Learned estimates of DFT results for real and hypothetical materials:

crystal & theory & remark & ΔE$_{c}$ (barrier for electrons) [eV] \\
\hline
amorphous Al0.6Zr0.4O1.03N0.44 on GaN & ML-r2SCAN with hybrid band edges & a learned potential made the glass; this method failed a lab check & 1.33 \\
a-InYO$_{3}$–single-layer WSe$_{2}$ interface & ML-r2SCAN with hybrid band edges & a learned potential made the glass; this method failed a lab check & 0.42 \\
a-Lu$_{2}$Si$_{2}$O$_{7}$–GaN interface & ML-r2SCAN with hybrid band edges & a learned potential made the glass; this method failed a lab check & 2.78 \\
a-N$_{0.8}$Sc$_{0.2}$O$_{2.3}$–GaN interface & ML-r2SCAN with hybrid band edges & a learned potential made the glass; this method failed a lab check & 2.59 \\
a-Lu$_{2}$O$_{3}$–GaSb interface & ML-r2SCAN with hybrid band edges & a learned potential made the glass; this method failed a lab check & 2.12 \\
amorphous La0.6Ga0.4O0.91N0.39 on InSb & ML-r2SCAN with hybrid band edges & a learned potential made the glass; this method failed a lab check & 2.33 \\
amorphous Sc0.8Al0.2O1.5 on GaN & ML-r2SCAN with hybrid band edges & a learned potential made the glass; this method failed a lab check & 1.91 \\
a-B$_{0.7}$Sc$_{0.3}$O$_{1.5}$–4H-SiC interface & ML-r2SCAN with hybrid band edges & a learned potential made the glass; this method failed a lab check & 2.20 \\
amorphous La0.5Zr0.5O1.27N0.32 on GaAs & ML-r2SCAN with hybrid band edges & a learned potential made the glass; this method failed a lab check & 1.50 \\
a-Nb$_{0.9}$Zr$_{0.1}$O$_{2.45}$–GaN interface & ML-r2SCAN with hybrid band edges & a learned potential made the glass; this method failed a lab check & 0.80 \\
a-TbO$_{1.29}$N$_{0.14}$–Ge interface & ML-r2SCAN with hybrid band edges & a learned potential made the glass; this method failed a lab check; 4f levels left out & 2.13 \\
a-Sr$_{0.6}$Zr$_{0.4}$O$_{1.4}$–InSb interface & ML-r2SCAN with hybrid band edges & a learned potential made the glass; this method failed a lab check & 2.97 \\
a-La$_{0.8}$Ti$_{0.2}$O$_{1.6}$–GaN interface & ML-r2SCAN with hybrid band edges & a learned potential made the glass; this method failed a lab check & 1.81 \\
a-Nb$_{0.6}$Nd$_{0.4}$O$_{1.8}$N$_{0.2}$–4H-SiC interface & ML-r2SCAN with hybrid band edges & a learned potential made the glass; this method failed a lab check; 4f levels left out & -0.41 \\
a-Be$_{0.5}$Ta$_{0.5}$O$_{1.5}$N$_{0.17}$–4H-SiC interface & ML-r2SCAN with hybrid band edges & a learned potential made the glass; this method failed a lab check & 0.27 \\
a-ZrSiO$_{4}$–single-layer WS$_{2}$ interface & ML-r2SCAN with hybrid band edges & a learned potential made the glass; this method failed a lab check & 1.77 \\
a-Al$_{2}$O$_{3}$–Ga$_{2}$AsP interface & ML-r2SCAN with hybrid band edges & a learned potential made the glass; this method failed a lab check & 1.88 \\
a-YInO$_{3}$–InAs interface & ML-r2SCAN with hybrid band edges & a learned potential made the glass; this method failed a lab check & 1.44 \\
amorphous Al1O0.6N0.6 on Ga2AsP & ML-r2SCAN with hybrid band edges & a learned potential made the glass; this method failed a lab check & 1.20 \\
a-Ti$_{0.8}$Al$_{0.2}$O$_{1.9}$–GaN interface & ML-r2SCAN with hybrid band edges & a learned potential made the glass; this method failed a lab check & 0.81 \\
amorphous Ga0.7La0.3O1.5 on 4H-SiC & ML-r2SCAN with hybrid band edges & a learned potential made the glass; this method failed a lab check & -0.32 \\
a-Hf$_{0.7}$B$_{0.3}$O$_{1.85}$–4H-SiC interface & ML-r2SCAN with hybrid band edges & a learned potential made the glass; this method failed a lab check & 1.25 \\
amorphous Ga0.8Zr0.2O1.16N0.29 on GaAs & ML-r2SCAN with hybrid band edges & a learned potential made the glass; this method failed a lab check & 0.31 \\
amorphous Ho2Zr2O7 on GaN & ML-r2SCAN with hybrid band edges & a learned potential made the glass; this method failed a lab check; 4f levels left out & 1.47 \\
a-Nd$_{2}$Ca$_{2}$O$_{5}$–Ga$_{2}$AsSb interface & ML-r2SCAN with hybrid band edges & a learned potential made the glass; this method failed a lab check; 4f levels left out & 2.05 \\
a-Al$_{0.5}$Mg$_{0.5}$O$_{0.76}$N$_{0.33}$–4H-SiC interface & ML-r2SCAN with hybrid band edges & a learned potential made the glass; this method failed a lab check & 0.02 \\
a-Si$_{0.9}$Al$_{0.1}$O$_{1.67}$N$_{0.19}$–GaN interface & ML-r2SCAN with hybrid band edges & a learned potential made the glass; this method failed a lab check & 3.83 \\
a-Si$_{0.9}$Dy$_{0.1}$O$_{1.95}$–SiGe$_{3}$ interface & ML-r2SCAN with hybrid band edges & a learned potential made the glass; this method failed a lab check; 4f levels left out & 3.72 \\
a-Al$_{0.6}$Ti$_{0.4}$O$_{1.7}$–4H-SiC interface & ML-r2SCAN with hybrid band edges & a learned potential made the glass; this method failed a lab check & 0.12 \\
amorphous Hf0.9Al0.1O1.95 on InAlAs2 & ML-r2SCAN with hybrid band edges & a learned potential made the glass; this method failed a lab check & 1.89 \\
amorphous Ta0.8Ba0.2O2.2 on monolayer MoS2 & ML-r2SCAN with hybrid band edges & a learned potential made the glass; this method failed a lab check & 1.79 \\
a-Si$_{0.5}$Sn$_{0.5}$O$_{1.71}$N$_{0.19}$–4H-SiC interface & ML-r2SCAN with hybrid band edges & a learned potential made the glass; this method failed a lab check & -0.35 \\